1. monoclinic Rb2Bi4Se7 (P2_1/m), at T = 300 K: ML-r²SCAN percentage contribution of four-phonon processes to the scattering of heat-carrying phonons 10.8
2. orthorhombic Mg2AlTaN4 (Pmn2_1), at T = 300 K: ML-r²SCAN percentage contribution of four-phonon processes to the scattering of heat-carrying phonons 1.88
3. orthorhombic MnUB2O7 (Pbcm), at T = 300 K: ML-r²SCAN percentage contribution of four-phonon processes to the scattering of heat-carrying phonons 9.8
4. CaTaGa2MoO7 (C2/c), at 300 K: ML-r²SCAN percentage contribution of four-phonon processes to the scattering of heat-carrying phonons 6.7
5. rhombohedral Ba2OS (R-3m), at T = 300 K: ML-r2SCAN+rVV10 percentage contribution of four-phonon processes to the scattering of heat-carrying phonons 13.5
6. monoclinic PdSe2S5 (C2/c), at T = 300 K: ML-r2SCAN+rVV10 percentage contribution of four-phonon processes to the scattering of heat-carrying phonons 12.2
7. orthorhombic BaAl2Te2Se2 (Cccm), at T = 300 K: ML-r2SCAN+rVV10 percentage contribution of four-phonon processes to the scattering of heat-carrying phonons 10.0
8. Ra5V3O12Br (P63/m), at 300 K: ML-r²SCAN percentage contribution of four-phonon processes to the scattering of heat-carrying phonons 16.0